Values estimated by a neural network for real and hypothetical materials (not first-principles results):

- tetragonal ordered Nd3Ta0.5Nb0.5(114) (I4/mmm): ML-LDA work function 3.29 eV
- monoclinic Cu1 Ir2 Mg7 O24 Ti6 (Cm): ML-r²SCAN formation energy -2.71 eV/atom
- orthorhombic Br2 F19 K3 Tl2(021) (Cmmm): ML-r²SCAN ionization potential 8.76 eV
- NaTcO4 (I41/a), (001) surface, from the bulk band edges: ML-r²SCAN ionization potential 8.15 eV
- amorphous Zn0.82Al0.18O1.09: ML-r2SCAN+rVV10 (remark: a learned potential made the glass) density 4.99 g/cm³
- orthorhombic Hf4 N6 Sr1 (Cmcm): ML-r²SCAN electron effective mass 0.69 m_e
- tetragonal Cr5B3(001)/CsCl-type LiTl(100): ML-r2SCAN+rVV10 (remark: this method failed a lab check) work of separation 2.76 J/m²
- SiGe(100) covered by PdGa: ML-r2SCAN with HSE06 band edges (remark: this method failed a lab check) electron barrier 0.78 eV